Estimates, from a fitted model

# ML-estimated total thermal conductivity [W/(m K)]; ML-estimated thermal expansion coefficient α [10⁻⁶/K]
Sr3Zr2Pd3S10 = 1.3 13.0
KNdMo2O8 = 2.6 13.3
O33Ta12W = 3.2 1.8